Rough figures, taken from calculations and perturbed at random

Formula, Space group, Case, Theory, Remark, ε(-2/0) − E_v [eV]
HfZrO4 (hafnium zirconate), Pc, "oxygen–zirconium divacancy (VO–VZr), long-range-ordered alloy", approximate HSE06, the host may rearrange around v_O–v_Zr(0), 0.93